# Learned estimates of DFT results for known or invented materials

Calculations on ScBr2Cl (No. 12) with ML-r2SCAN+rVV10 yield a hole effective mass of 1.44 m0. With ML-r2SCAN, we obtain for RbLiY2O4 (Cmcm) a hole effective mass of 4.1 m0. With ML-r2SCAN+rVV10, we obtain for Nb2Mo2O11 (Imm2) a hole effective mass of 2.92 m0. Calculations on Zn2Sc2O5 (No. 58) with ML-r2SCAN yield a hole effective mass of 1.67 m0. Calculations on CaSnF6 (No. 2) with ML-r2SCAN yield a hole effective mass of 13.2 m0. With ML-r2SCAN+rVV10, we obtain for NaPdPaTe3 (No. 63) a hole effective mass of 1.24 m0. With ML-r2SCAN+U, we obtain for Y2CrSbO7 (Imma) a hole effective mass of 2.28 m0. With ML-r2SCAN, we obtain for CdB2O4 (P63) a hole effective mass of 4.8 m0. Calculations on BaAl2HfO6 (No. 38) with ML-r2SCAN yield a hole effective mass of 1.86 m0. Calculations on K2Si(OH)6 (R-3) with ML-r2SCAN yield a hole effective mass of 9.8 m0. With ML-r2SCAN, we obtain for RbAl6Si2F27 (No. 155) a hole effective mass of 24.5 m0. Calculations on Na2Rh2GeO6 (No. 12) with ML-r2SCAN yield a hole effective mass of 6.4 m0. Calculations on ZnInGaS4 (No. 82) with ML-r2SCAN yield a hole effective mass of 1.09 m0. Calculations on ErYO2(SeO4) (No. 9) with ML-r2SCAN+rVV10 yield a hole effective mass of 4.1 m0. With ML-r2SCAN, we obtain for K3Na(SeO3)2 (No. 21) a hole effective mass of 7.0 m0. With ML-r2SCAN+rVV10, we obtain for H33C37I2NO2 (No. 2) a hole effective mass of 9.7 m0.